# ML estimates for real and hypothetical materials (not calculations)

Calculations on the Ba0.5Ca0.5Hf0.25Sn0.75O3–KNbO3 heterointerface, pseudomorphic on KTaO3(001) with an ML model of a dielectric-dependent hybrid with spin–orbit coupling (remark: this method failed a lab check) yield a conduction band lineup (KNbO3 measured from Ba0.5Ca0.5Hf0.25Sn0.75O3) of -1.79 eV. Calculations on the PbSnO3–BaTiO3 heterointerface, pseudomorphic on LaScO3(001) with an ML model of a dielectric-dependent hybrid with spin–orbit coupling (remark: this method failed a lab check) yield a conduction band lineup (BaTiO3 measured from PbSnO3) of -0.19 eV. Calculations on the PbSnO3–BiInO3 heterointerface, pseudomorphic on KTaO3(001) with an ML model of a dielectric-dependent hybrid with spin–orbit coupling (remark: this method failed a lab check) yield a conduction band lineup (BiInO3 measured from PbSnO3) of 0.76 eV. Calculations on SrHfO3/Ba0.5Ca0.5SnO3 on BiInO3(001) with an ML model of a dielectric-dependent hybrid with spin–orbit coupling (remark: this method failed a lab check) yield a conduction band lineup (Ba0.5Ca0.5SnO3 measured from SrHfO3) of -2.86 eV. Calculations on the β-(Al0.25Ga0.75)2O3–β-Al0.75In0.25GaO3 heterointerface, pseudomorphic on β-Al0.25Ga1.75O3(−201) with an ML model of a dielectric-dependent hybrid with spin–orbit coupling (remark: this method failed a lab check) yield a conduction band lineup (β-Al0.75In0.25GaO3 measured from β-Al0.5Ga1.5O3) of 0.17 eV. Calculations on PbSnO3/LaScO3 on LaGa0.5Sc0.5O3(001) with an ML model of a dielectric-dependent hybrid with spin–orbit coupling (remark: this method failed a lab check) yield a conduction band lineup (LaScO3 measured from PbSnO3) of 2.57 eV. With an ML model of a dielectric-dependent hybrid with spin–orbit coupling, we obtain for the β-Al0.75In0.5Ga0.75O3–β-Al0.75In0.25GaO3 heterointerface, pseudomorphic on β-Al1.25In0.25Ga0.5O3(001) (remark: this method failed a lab check) a conduction band lineup (β-Al0.75In0.25GaO3 measured from β-Al0.75In0.5Ga0.75O3) of 0.44 eV. Calculations on AgNbO3/SrHfO3 on SrHfO3(001) with an ML model of a dielectric-dependent hybrid with spin–orbit coupling (remark: this method failed a lab check) yield a conduction band lineup (SrHfO3 measured from AgNbO3) of 2.97 eV. Calculations on YScO3/PbTiO3 on PrScO3(001) with an ML model of a dielectric-dependent hybrid with spin–orbit coupling (remark: this method failed a lab check) yield a conduction band lineup (PbTiO3 measured from YScO3) of -2.99 eV. Calculations on Ba0.5Sr0.5HfO3/KTaO3 on LaGaO3(001) with an ML model of a dielectric-dependent hybrid with spin–orbit coupling (remark: this method failed a lab check) yield a conduction band lineup (KTaO3 measured from Ba0.5Sr0.5HfO3) of -2.07 eV. With an ML model of a dielectric-dependent hybrid with spin–orbit coupling, we obtain for the β-(In0.125Ga0.875)2O3–β-(Al0.375Ga0.625)2O3 heterointerface, pseudomorphic on β-Al0.75Ga1.25O3(010) (remark: this method failed a lab check) a conduction band lineup (β-Al0.75Ga1.25O3 measured from β-In0.25Ga1.75O3) of 1.11 eV. Calculations on the NaNbO3–SrTiO3 heterointerface, pseudomorphic on CaHfO3(001) with an ML model of a dielectric-dependent hybrid with spin–orbit coupling (remark: this method failed a lab check) yield a conduction band lineup (SrTiO3 measured from NaNbO3) of 0.38 eV. With an ML model of a dielectric-dependent hybrid with spin–orbit coupling, we obtain for the LaScO3–LaAl0.5In0.5O3 heterointerface, pseudomorphic on PrScO3(001) (remark: this method failed a lab check) a conduction band lineup (LaAl0.5In0.5O3 measured from LaScO3) of -0.06 eV. Calculations on the β-Al1.5In0.25Ga0.25O3–β-Al0.5In0.25Ga1.25O3 heterointerface, pseudomorphic on β-Al0.75Ga1.25O3(001) with an ML model of a dielectric-dependent hybrid with spin–orbit coupling (remark: this method failed a lab check) yield a conduction band lineup (β-Al0.5In0.25Ga1.25O3 measured from β-Al1.5In0.25Ga0.25O3) of -0.70 eV. Calculations on BaHf0.75Ti0.25O3/KTaO3 on K0.5Na0.5NbO3(001) with an ML model of a dielectric-dependent hybrid with spin–orbit coupling (remark: this method failed a lab check) yield a conduction band lineup (KTaO3 measured from BaHf0.75Ti0.25O3) of -0.72 eV. With an ML model of a dielectric-dependent hybrid with spin–orbit coupling, we obtain for the PbHfO3–NaNbO3 heterointerface, pseudomorphic on SrTiO3(001) (remark: this method failed a lab check) a conduction band lineup (NaNbO3 measured from PbHfO3) of -0.60 eV. Calculations on the AgNbO3–KNbO3 heterointerface, pseudomorphic on BaSnO3(001) with an ML model of a dielectric-dependent hybrid with spin–orbit coupling (remark: this method failed a lab check) yield a conduction band lineup (KNbO3 measured from AgNbO3) of 0.03 eV. Calculations on PbSn0.5Ti0.5O3/KTaO3 on GdScO3(001) with an ML model of a dielectric-dependent hybrid with spin–orbit coupling (remark: this method failed a lab check) yield a conduction band lineup (KTaO3 measured from PbSn0.5Ti0.5O3) of -0.28 eV. With an ML model of a dielectric-dependent hybrid with spin–orbit coupling, we obtain for the PbHf0.25Ge0.75O3–YLuO3 heterointerface, pseudomorphic on Ba0.5Sr0.5TiO3(001) (remark: this method failed a lab check) a conduction band lineup (YLuO3 measured from PbHf0.25Ge0.75O3) of 3.25 eV. Calculations on the BaHf0.25Ti0.75O3–LaAl0.5Sc0.5O3 heterointerface, pseudomorphic on SrTiO3(001) with an ML model of a dielectric-dependent hybrid with spin–orbit coupling (remark: this method failed a lab check) yield a conduction band lineup (LaAl0.5Sc0.5O3 measured from BaHf0.25Ti0.75O3) of 2.90 eV. With an ML model of a dielectric-dependent hybrid with spin–orbit coupling, we obtain for the β-(In0.125Ga0.875)2O3–β-AlGaO3 heterointerface, pseudomorphic on β-Al1.25In0.25Ga0.5O3(−201) (remark: this method failed a lab check) a conduction band lineup (β-AlGaO3 measured from β-In0.25Ga1.75O3) of 0.93 eV. Calculations on the BiGaO3–SrHfO3 heterointerface, pseudomorphic on K0.5Ag0.5NbO3(001) with an ML model of a dielectric-dependent hybrid with spin–orbit coupling (remark: this method failed a lab check) yield a conduction band lineup (SrHfO3 measured from BiGaO3) of 1.97 eV. With an ML model of a dielectric-dependent hybrid with spin–orbit coupling, we obtain for the SrTiO3–YInO3 heterointerface, pseudomorphic on PbSnO3(001) (remark: this method failed a lab check) a conduction band lineup (YInO3 measured from SrTiO3) of 1.18 eV. Calculations on the NaTaO3–SrTiO3 heterointerface, pseudomorphic on SrTiO3(001) with an ML model of a dielectric-dependent hybrid with spin–orbit coupling (remark: this method failed a lab check) yield a conduction band lineup (SrTiO3 measured from NaTaO3) of -0.38 eV.